Compound, Space group, System, Functional, Remark, Result
MgTe2O5, P21/c, "Te vacancy, in the growth that favours it most", ML-r2SCAN with HSE06 band edges, further charges may be stable, formation energy in the -1 charge state with the Fermi level at the valence band maximum 6.34 eV
MgNiRh, "Imma, #74", -, ML-r2SCAN, -, abs(P(EF)) 6.0 %